Predictions of a model fitted to DFT for real and hypothetical materials (not calculations)

ScNiCu (space group Pmma) by ML-r2SCAN => Ranganathan–Ostoja-Starzewski anisotropy index 1.10
NbSeBr (space group R3m) by ML-r²SCAN+rVV10 => estimated dE_g/d ln V 0.88 eV